Estimated by a model fitted to DFT

When cubic Cu₃TaS₄(110) covered by tetragonal Zr₅Te₄(100) is calculated with ML-r2SCAN+rVV10 (remark: this method failed a lab check: work of separation), the work of separation per unit area is 0.69 J/m^2.
We ran ML-r2SCAN+rVV10 on Fm-3m Au(110) on R-3m RbHoS2(11-20) (remark: this method failed a lab check: work of separation) and found that its work of separation per unit area is 1.04 J/m^2.